Estimates for ideal, clean interfaces

BaTiF6(01-12) with a Fe2O3(10-11) overlayer by surrogate r²SCAN+rVV10 => ideal work of separation 0.8 J m⁻²
P6/mmm HfB2(0001) on I4/mcm Pt3Ge(112) by surrogate r²SCAN+rVV10 => ideal work of separation 5.34 J m⁻²
Pm-3m HoRh(110) on P42/mnm TaO2(100) by surrogate r²SCAN+rVV10 => ideal work of separation 2.04 J m⁻²
GdTaO4(010) with a LaNbO4(22-1) overlayer by surrogate r²SCAN+rVV10 => ideal work of separation 1.56 J m⁻²
F-43m InAs(111)A on Fm-3m PbS(111) by surrogate r²SCAN+rVV10 => ideal work of separation 0.56 J m⁻²
MgPdF6(0001) with a t-HfO2(101) overlayer by surrogate r²SCAN+rVV10 => ideal work of separation 0.76 J m⁻²
Fm-3m Co(100) on Pm-3m FeNi3(111) by surrogate r²SCAN+rVV10 => ideal work of separation 4.61 J m⁻²
LaPb3(111) with a Co2MnSi(111) overlayer by surrogate r²SCAN+rVV10 => ideal work of separation 2.49 J m⁻²
Na(110) on TiO2(110) (brookite structure) by surrogate r²SCAN+rVV10 (remark: this method failed a lab check: a work of adhesion's change between two substrates) => ideal work of separation 1.37 J m⁻²
Ag(001)/LiTaO3(11−20) (lithium niobate type) by surrogate r²SCAN+rVV10 (remark: this method failed a lab check: a work of adhesion's change between two substrates) => ideal work of separation 0.77 J m⁻²
CoAl(110)/TaN-terminated TaN(10−11) (tungsten carbide structure) by surrogate r²SCAN+rVV10 (remark: this method has passed no lab check, and failed one on pairs that react) => ideal work of separation 3.42 J m⁻²
MgSe2(110) with a TaSi2(10-10) overlayer by surrogate r²SCAN+rVV10 (remark: this method failed a lab check: work of separation) => ideal work of separation 2.07 J m⁻²
ZnCr2O4(100) with a HfTe3(001) overlayer by surrogate r²SCAN+rVV10 (remark: this method failed a lab check: work of separation) => ideal work of separation 0.43 J m⁻²
Pnma CoB(110) on I4/mmm TiAl3(001) by surrogate r²SCAN+rVV10 => ideal work of separation 4.41 J m⁻²
KMgH3(110) with a Be2C(111) overlayer by surrogate r²SCAN+rVV10 => ideal work of separation 0.64 J m⁻²
Zr(0001) with a Nb3B2(110) overlayer by surrogate r²SCAN+rVV10 => ideal work of separation 5.1 J m⁻²
Nb4AlC3(0001) with a PdGa(110) overlayer by surrogate r²SCAN+rVV10 => ideal work of separation 3.7 J m⁻²
Sc3InN(100) with a Nb4N5(001) overlayer by surrogate r²SCAN+rVV10 => ideal work of separation 3.52 J m⁻²
NaCl(110) with a GaP(110) overlayer by surrogate r²SCAN+rVV10 => ideal work of separation 0.73 J m⁻²
C2/m Pt3Si(110) on P63/mmc Er(0001) by surrogate r²SCAN+rVV10 => ideal work of separation 4.53 J m⁻²
V3B4(001) with a CuAu3(111) overlayer by surrogate r²SCAN+rVV10 => ideal work of separation 3.58 J m⁻²
InSbS3(001) with an Ir(111) overlayer by surrogate r²SCAN+rVV10 (remark: this method failed a lab check: work of separation) => ideal work of separation 1.74 J m⁻²
P6/mmm CoSn(0001) on Fm-3m Pd(111) by surrogate r²SCAN+rVV10 => ideal work of separation 3.73 J m⁻²
Fm-3m Co(111) on I41md TaP(103) by surrogate r²SCAN+rVV10 => ideal work of separation 3.76 J m⁻²